Crystal	Space group	Method	Hole eff. mass (ab plane) [m0]
AgYOSe	P4/nmm	ML-r2SCAN	0.58